1. Mo3Ge on AlP(001): ML-r2SCAN meta-GGA interfacial energy γ 1.41 J/m2